Machine-learning estimates, not calculations

Calculations on a nearest-neighbor pair of interstitial Be and a missing Ga atom in wurtzite GaN with ML-estimated HSE06 yield a binding energy of the pair in charge state -1 of 5.42 eV.
Calculations on one Na atom in an interstitial position and a single Al atom replacing Zn side by side in wurtzite ZnO (P63mc) with surrogate HSE06 yield a Fermi-level-dependent binding energy at the conduction band's bottom of -0.55 eV.